Compound  Symmetry  Functional  Result
SrZnAgPtAu  I-4m2  ML-r2SCAN  plasma frequency 4.74 eV
Mg2IrAl3  P63/mmc  ML-r2SCAN  plasma frequency 4.46 eV
CoPtAu2S4  Cmcm  ML-r2SCAN  plasma frequency 1.69 eV
ZrRuGeN  P4/nmm  ML-r2SCAN  plasma frequency 3.82 eV
ordered Zr3Ga0.5Al0.5  P4/mmm  ML-r2SCAN  plasma frequency 3.50 eV
PdGe2  Fm-3m  ML-r2SCAN  plasma energy in r2SCAN 6.76 eV
Zr4SbS2  I4_1/amd  ML-r2SCAN+rVV10  plasma frequency 2.51 eV
AgS2  Pa-3  ML-r2SCAN+rVV10  plasma frequency 3.89 eV